Estimates from a network trained on simulations for known or invented materials.

1. tetragonal Ti6GaPt (P4/mmm, tetragonal): ML-r2SCAN (remark: probably metallic, and in good metals electrons carry most of the heat) minimum lattice thermal conductivity 0.97 W/(m K)
2. tetragonal Rh3TeAl2 (P4/mmm, tetragonal): ML-r2SCAN (remark: probably metallic, and in good metals electrons carry most of the heat) minimum lattice thermal conductivity 0.96 W/(m K)